# Estimates from a network trained on simulations for materials that may not exist

With ML-r2SCAN, we obtain for Na1 Te12 Ti10 [No. 10] a shear modulus of 32.2 GPa.
Calculations on crystalline Mo3Ti on amorphous ZrO2 with 4.5 O/nm² between them with ML-r2SCAN (remark: a learned potential made the glass; this method failed a lab check) yield an effective work function of 3.98 eV.
Calculations on CuAu(101) on ZnTiO3(0001) (ilmenite structure) with ML-r²SCAN+rVV10 (remark: this method failed a lab check) yield a work of separation of 1.03 J/m².
Calculations on an Ag2 Au3 Cs1(11-21) slab [No. 191] with ML-r2SCAN yield a surface energy of 0.56 J/m2.
With ML-HSE06, we obtain for Cu1 N4 Si3 [No. 41] a predicted band gap of 2.42 eV.
With ML-HSE06, we obtain for Cr_In in In7 N8 Tl1 [No. 8] (remark: further charges may be stable) a transition level above valence band (0/-1) of 1.08 eV.
With ML-r2SCAN, we obtain for Ag6AuGa [P4/mmm] a plasma frequency of 7.37 eV.
Calculations on Al/B site exchange in Al1 B1 Ba1 Cl2 O3 [No. 190] (charge: 0) with ML-r2SCAN yield an energy to exchange two nearby atoms of 2.60 eV.
With ML-r2SCAN, we obtain for the 6H-SiC(000-1)–HfGe interface an interface energy of 1.86 J/m².
Calculations on NaSm2OsO6 [P21/c] (at 300 K) with ML-r2SCAN yield an isotopically pure lattice thermal conductivity of 3.4 W/(m K).
Calculations on AgAuP2Cl6 [R-3] with ML-r2SCAN yield a bulk modulus of 10.9 GPa.
With ML-r²SCAN+rVV10 with HSE06 band edges, we obtain for face-centered cubic Pt(110) on hexagonal K3Bi(0001) (remark: this method failed a lab check) an electron barrier of -0.44 eV.
Calculations on rhombohedral NaRhO2(0001) deposited on hexagonal LiO(0001) with ML-r²SCAN+rVV10 with HSE06 band edges yield a valence offset (film less substrate) of 0.80 eV.
Calculations on a B1 Hf3 Ir3 W2(001) slab [No. 123] with ML-r²SCAN+rVV10 yield a surface energy of 2.94 J/m2.
With ML-r2SCAN, we obtain for Ir3 Mg1 W2 [No. 123] a plasma frequency of 6.51 eV.
With ML-r²SCAN with hybrid band edges, we obtain for the interface between amorphous Hf2Nb2O9 and 1L MoS2 (remark: a learned potential made the glass; this method failed a lab check) an electron barrier of 1.00 eV.